Estimated by a model fitted to DFT

{"compound": "Ta5B6(111) with a Ta2C(01-11) overlayer", "method": "ML-predicted r2SCAN+rVV10", "work of separation per unit area [J m⁻²]": 4.01}
{"compound": "Ti2C(110) with a Mo3B2(110) overlayer", "method": "ML-predicted r2SCAN+rVV10", "work of separation per unit area [J m⁻²]": 6.32}
{"compound": "P4/mbm V3B2(110) on P63/m Nb3S4(10-10)", "method": "ML-predicted r2SCAN+rVV10", "work of separation per unit area [J m⁻²]": 3.18}
{"compound": "Na2PtO2(010) with a PrPt2(110) overlayer", "method": "ML-predicted r2SCAN+rVV10", "remark": "this method failed a lab check: work of separation", "work of separation per unit area [J m⁻²]": 1.51}